1. amorphous Hf43Ta28Y24La5 oxide: ML-r²SCAN+rVV10 (remark: a learned potential made the glass) density 8.01 g/cm³
2. GaInSeS<sub>2</sub> (Cmc2<sub>1</sub>): ML-r2SCAN bulk modulus 30.8 GPa
3. film of Cu<sub>3</sub>Au(111) on PbWO<sub>4</sub>(101) (scheelite type): ML-r²SCAN+rVV10 (remark: this method failed a lab check) work of separation 0.58 J/m²
4. ZrInSbO<sub>6</sub> (P-31c): ML-r²SCAN+rVV10 estimated band gap 3.19 eV